Rough figures, taken from calculations and perturbed at random.

For a system consisting of vacancy-assisted diffusion of substitutional zirconium on nickel sites in orthorhombic nickel monosilicide (#62), the approximate r2SCAN meta-GGA migration barrier height along [0 1 0] is about 2.12 eV.
Method: approximate PBE0; property: (+1/0) CTL above the VBM; structure: interstitial fluorine (Fᵢ) in InGaZnO₄ (IGZO) (#10, ordered alloy) (remark: F_i(+1) can rearrange into a lower defect; F_i can rearrange into a lower defect); value: about 0.90 eV.
We consider the aluminum impurity occupying silicon site 6, surrounded by 9 Ti, in an amorphous Ti₀.₆₂Si₀.₃₈ contact layer on silicon (sample 2), for which the approximate HSE06 + SOC ΔΦBn is about 0.1 eV.
If approximate HSE06 hybrid DFT is used for the hydrogen-vacancy pair (Hᵢ–V(O)) in ordered Hf₀.₅Zr₀.₅O₂ (#7, ordered alloy) (remark: the atom fills the vacancy), the resulting E_bind for neutral defects (isolated defects minus complex) is 2.81 eV.
As for F in an interfacial interstitial site of the GaAs/Ge(110) heterostructure (1.46×10¹⁴/cm²), the dopant energy difference (GaAs interior minus Ge interior) with approximate r2SCAN meta-GGA comes out at -0.21 eV.
We consider PdS(001) covered by Ni₃S₂(101̄1) (remark: this method failed a lab check: a barrier's change between two metals on one substrate), for which the approximate r2SCAN+rVV10 with HSE06 band edges Schottky barrier height for electrons is 0.0 eV.
Based on approximate HSE06 hybrid DFT, the (+1/0) CTL below the CBM for interstitial H in C (Fd-3m) is estimated at 3.80 eV.
The table lists the approximate r2SCAN meta-GGA three-dimensional migration energy for Ga migration by the interstitial mechanism in SiGe (F-43m, ordered zinc-blende, charge +1) as 1.20 eV.
In this work, the ΔΦBn for As_i in the a-Hf₀.₅₀Si₀.₅₀ layer of a contact to Si (site 3, coordination 1 Hf + 5 Si, sample 4) at the approximate HSE06 + SOC level is -0.21 eV.
The approximate HSE06 hybrid DFT energy at the Ga site in the second atomic layer of In₀.₅Ga₀.₅As relative to the main interface site for Cd substituting for Al, Ga or In at the In₀.₅Al₀.₅As/In₀.₅Ga₀.₅As(001) interface (1.44×10¹⁴/cm²) is 0.02 eV.
What does approximate HSE06 + SOC give for the VBO (first layer − the second layer) of In0.8125Ga0.1875As/GaAs0.3125Sb0.6875 on InP0.9375Sb0.0625(001)? -0.14 eV.
Entry for the scandium-magnesium pair (Sc(Hf)–Mg(Hf)) in HfO₂ (hafnia) (#29) (remark: the host may rearrange around Mg_Hf(0)): approximate r2SCAN meta-GGA E_bind for Mg(Hf)× + Sc(Hf)′ ⇌ (Mg(Hf)–Sc(Hf))′ (isolated defects minus complex) = about 1.25 eV.
